According to ML-r²SCAN, NiGe2Pd9 (space group P-1) has a permittivity at 633 nm (ε1) of -8.1.